Formula, Symmetry, Method, Remark, Result
CaTiO3(001)–CuZn(110) interface, -, ML-r2SCAN+rVV10 with HSE06 band edges, -, Schottky barrier Φ_n 0.3 eV
Sc2Ni2Zn, "P4/mbm, tetragonal", ML-r2SCAN, -, intrinsic resistivity at 300 K 32 μΩ·cm
Y10GaIr3Ru6, P2/m, ML-r2SCAN, -, bulk modulus B_0 117 GPa
melt-quenched amorphous AlSe (atomic ratio Al:Se = 11:89), -, ML-r2SCAN+rVV10, a learned potential made the glass, ΔE_f -0.1 eV atom⁻¹